Approximate values from a learned model for known or invented materials (not calculations):

Within ML-DFT (r2SCAN), the Zr_Ge + Ge_Zr antisite pair in ordered ZrGe0.5Si1.5 (Pmma, no. 51) (charge: 0) is found to have an energy to exchange two nearby atoms of 2.73 eV.
Within ML-DFT (r2SCAN), the Sb_Cs + Cs_Sb antisite pair in Cs4HgSb2 (R-3m, no. 166) (charge: 0) is found to have an energy to exchange two nearby atoms of 2.70 eV.
Within ML-DFT (r2SCAN), the K–Rb exchange defect in monoclinic F₆KRb₂Sc (charge: 0) is found to have an energy to exchange two nearby atoms of 0.11 eV.
Within ML-DFT (r2SCAN), the Te_Y + Y_Te antisite pair in YAsTe (Pnma, no. 62) (charge: 0) is found to have an energy to exchange two nearby atoms of 5.04 eV.
The Sc_Si + Si_Sc antisite pair in ScSiO2N (C2/m, no. 12) (charge: 0) was studied in ML-DFT (r2SCAN), where its energy to exchange two nearby atoms equals 3.49 eV.
Zn and Fe on each other's sites in Ni2FeZn (Fm-3m) (charge: 0) was studied in ML-DFT (r2SCAN), where its energy to exchange two nearby atoms equals 0.08 eV.
Within ML-DFT (r2SCAN), Cu and Mn on each other's sites in Mn6Cu2N (P21/c) (charge: 0) is found to have an energy to exchange two nearby atoms of 0.24 eV.
The Hf_Ga + Ga_Hf antisite pair in Ga2Hf3N4 (P-3m1, no. 164) (charge: 0) was studied in ML-DFT (r2SCAN), where its energy to exchange two nearby atoms equals 2.39 eV.
Zn and Sb on each other's sites in Dy4SbZn12 (Im-3m) (charge: 0) was studied in ML-DFT (r2SCAN), where its energy to exchange two nearby atoms equals 1.05 eV.
The Sr_Cu + Cu_Sr antisite pair in Sr2Cu5F14 (C2/c, no. 15) (charge: 0) was studied in ML-DFT (r2SCAN), where its energy to exchange two nearby atoms equals 1.78 eV.
Within ML-DFT (r2SCAN), the Fe_Zn + Zn_Fe antisite pair in zinc ferrite (Fd-3m, no. 227) (charge: 0) is found to have an energy to exchange two nearby atoms of 0.65 eV.
Ba and Si on each other's sites in BaSiO3 (I4/mcm) (charge: 0) was studied in ML-DFT (r2SCAN), where its energy to exchange two nearby atoms equals 6.97 eV.
Within ML-r2SCAN+rVV10, the Ac_Al + Al_Ac antisite pair in AlAc3S6 (P21/m, no. 11) (charge: 0) is found to have an energy to exchange two nearby atoms of 2.61 eV.
The As_Sc + Sc_As antisite pair in Sc3AsC (Pm-3m, no. 221) (charge: 0) was studied in ML-DFT (r2SCAN), where its energy to exchange two nearby atoms equals 6.39 eV.
Within ML-DFT (r2SCAN), the Ni_As + As_Ni antisite pair in Ni3As (I-4, no. 82) (charge: 0) is found to have an energy to exchange two nearby atoms of 2.00 eV.
The Mg_Ta + Ta_Mg antisite pair in MgTa4Ir5 (P4/mmm, no. 123) (charge: 0) was studied in ML-DFT (r2SCAN), where its energy to exchange two nearby atoms equals 0.01 eV.
The Sr_Li + Li_Sr antisite pair in LiSrV3O9 (P-1, no. 2) (charge: 0) was studied in ML-DFT (r2SCAN), where its energy to exchange two nearby atoms equals 1.42 eV.
Within ML-DFT (r2SCAN), Al and La on each other's sites in LaAlO3 (P63cm) (charge: 0) is found to have an energy to exchange two nearby atoms of 3.18 eV.
Cd and Zn on each other's sites in ZnHg2Cd2Se5 (I-4m2) (charge: 0) was studied in ML-r2SCAN+rVV10, where its energy to exchange two nearby atoms equals -0.07 eV.
The Pr_Os + Os_Pr antisite pair in Pr5OsTl2 (Pbam, no. 55) (charge: 0) was studied in ML-DFT (r2SCAN), where its energy to exchange two nearby atoms equals 2.89 eV.
Within ML-DFT (r2SCAN), Ni and Ti on each other's sites in NiTi2O5 (Cmcm) (charge: 0) is found to have an energy to exchange two nearby atoms of 0.93 eV.
Within ML-r2SCAN+rVV10, the Te_Zn + Zn_Te antisite pair in ZnSc2Te4 (Fd-3m, no. 227) (charge: 0) is found to have an energy to exchange two nearby atoms of 3.59 eV.
Within ML-r2SCAN+rVV10, the Li–V antisite pair in LiVP2S6 (P2/c, no. 13) (charge: 0) is found to have an energy to exchange two nearby atoms of 0.74 eV.
Within ML-DFT (r2SCAN), the Bi_Cu + Cu_Bi antisite pair in Ca6CuBi2 (P-62m, no. 189) (charge: 0) is found to have an energy to exchange two nearby atoms of 0.89 eV.